Surrogate-model predictions

anatase (titanium dioxide), manganese atom occupying a titanium lattice site paired with a fluorine atom occupying an oxygen lattice site; estimated DFT-HSE06; binding energy for (F_O-Mn_Ti)^{×} from F_O^{•} + Mn_Ti′ (> 0 is attractive): 0.15 eV
HfSiO4 (space group I41/amd), As on Hf's site next to Y on Hf's site; surrogate DFT-HSE06 (remark: shallow levels aren't counted); (2−/4−) thermodynamic transition level below the conduction band edge: 1.12 eV
c-indium oxide, fluorine in an interstitial position paired with a calcium atom occupying an indium lattice site; ML-DFT-HSE06 (remark: shallow levels aren't counted); (0/−) thermodynamic transition level below the conduction band edge: 1.7 eV
tetragonal germanium dioxide, selenium atom occupying an oxygen lattice site paired with an aluminum atom occupying a germanium lattice site; surrogate DFT-HSE06 (remark: shallow levels aren't counted); (3+/+) thermodynamic transition level above the valence band edge: 0.74 eV
diamond cubic Si (space group Fd-3m), Te on Si's site next to interstitial vanadium (V, which isn't a vacancy); estimated DFT-HSE06; binding energy for (Te_Si-vanadium_i)^{•} from Te_Si^{•} + vanadium_i^{×} (> 0 is attractive): 1.02 eV
hexagonal lanthanum oxide, zirconium atom occupying a lanthanum lattice site paired with a sulfur atom occupying an oxygen lattice site; surrogate DFT-HSE06; binding energy for neutral defects (> 0 is attractive): 0.65 eV
alpha-alumina, tin atom occupying an aluminum lattice site paired with a calcium atom occupying an aluminum lattice site; estimated DFT-HSE06; binding energy for (Ca_Al-Sn_Al)^{••} from Ca_Al^{•} + Sn_Al^{•} (> 0 is attractive): -0.04 eV
HZO (space group Pc), hydrogen in an interstitial position paired with chromium in an interstitial position, ordered alloy structure; ML-DFT-HSE06; binding energy for EF = Ev + Eg/2 (> 0 is attractive): -0.11 eV
4H-SiC (space group P63mc), Cu on Si's site next to interstitial K; ML-DFT-HSE06 (remark: shallow levels aren't counted); (−/2−) thermodynamic transition level above the valence band edge: 1.96 eV
monoclinic HfO2 (space group P21/c), S on O's site next to interstitial Fe; ML-predicted DFT-HSE06; binding energy for (S_O-Fe_i)^{••••} from S_O^{••} + Fe_i^{••} (> 0 is attractive): -0.22 eV
carbon (space group Fd-3m), nitrogen in an interstitial position paired with a fluorine substitutional; ML-predicted DFT-HSE06; binding energy for (F_C-N_i)′ from F_C^{×} + N_i′ (> 0 is attractive): 5.04 eV
zinc-blende GaAs (space group F-43m), Cl on As's site next to interstitial Co; ML-estimated DFT-HSE06 (remark: shallow levels aren't counted); (3+/+) thermodynamic transition level above the valence band edge: 0.5 eV
IGZO (space group P2/m), zinc vacancy paired with an indium vacancy, ordered alloy structure; ML-predicted DFT-HSE06 (remark: shallow levels aren't counted); (+/0) thermodynamic transition level above the valence band edge: 1.12 eV
monoclinic zirconia (space group P2_1/c), sodium in an interstitial position paired with a germanium atom occupying a zirconium lattice site; ML-predicted DFT-HSE06 (remark: shallow levels aren't counted); (+/−) thermodynamic transition level above the valence band edge: 3.56 eV
wurtzite gallium nitride, Br_i migration, +3 charge state; ML-predicted DFT-r2SCAN; migration barrier: 1.35 eV
monoclinic gallium oxide, nitrogen in an interstitial position paired with a zirconium atom occupying a gallium lattice site; estimated DFT-HSE06 (remark: shallow levels aren't counted); (+/0) thermodynamic transition level below the conduction band edge: 2.15 eV
wurtzite AlN (space group P63mc), Mn on Al's site next to S on N's site; ML-predicted DFT-HSE06; binding energy for n-type limit, EF = Ec (> 0 is attractive): 0.92 eV
rhombohedral yttrium oxyfluoride, W_i migration, neutral; estimated DFT-r2SCAN; migration barrier: 2.11 eV
2H-molybdenum disulfide (space group P6_3/mmc), zirconium atom occupying a molybdenum lattice site paired with a tungsten atom occupying a molybdenum lattice site; ML-estimated DFT-HSE06; binding energy for n-type limit, EF = Ec (> 0 is attractive): -0.13 eV
zincblende gallium antimonide, vacancy-assisted diffusion of substitutional barium on gallium sites, -4 charge state; ML-estimated DFT-HSE06; migration barrier: 2.37 eV
Si2N2O (space group Cmc21), C migration by the interstitial mechanism, orthorhombic, charge 0; ML-estimated DFT-r2SCAN; migration barrier: 1.23 eV
beta-Si3N4 (space group P63/m), Sc on Si's site next to Si on N's site; ML-estimated DFT-HSE06 (remark: shallow levels aren't counted); (+/0) thermodynamic transition level above the valence band edge: 2.13 eV
diamond-cubic germanium, interstitial vanadium diffusion, +3 charge state; ML-DFT-HSE06; migration barrier: 1.01 eV
low quartz (silica), silicon self-interstitial paired with a sodium atom occupying a silicon lattice site; surrogate DFT-HSE06; binding energy for neutral defects (> 0 is attractive): 9.62 eV